These calculated values have been blurred a little, so none is exact

monoclinic hafnium(IV) oxide (space group No. 14), pair made of an In-for-Hf substitution and a S-for-O substitution (In_Hf–S_O); approximate HSE06 (remark: In_Hf–S_O(+5) can rearrange into a lower defect; In_Hf–S_O(+5) may not be converged; a level of In_Hf–S_O may be missing); (5+/3+) level's depth below the conduction band minimum 4.62 eV
monoclinic hafnium zirconate (space group No. 7), pair made of a F-for-O substitution and a W-for-Hf substitution (F_O–W_Hf), an ordered alloy; approximate HSE06; (0/−) level's depth below the conduction band minimum 0.8 eV
wurtzite GaN (space group P63mc), O on N's site next to a vacancy of N; approximate HSE06; (2+/+) level's depth below the conduction band minimum 0.96 eV
α-aluminum(III) oxide (space group No. 167), pair made of a Ge-for-Al substitution and a Zn-for-Al substitution (Ge_Al–Zn_Al); approximate HSE06; (2+/+) level's depth below the conduction band minimum 7.7 eV
CuAu-I ordered InGaAs₂, pair made of a S-for-As substitution and an In vacancy defect (S_As–Vac_In), an ordered alloy; approximate HSE06; (−/2−) level's depth below the conduction band minimum -0.08 eV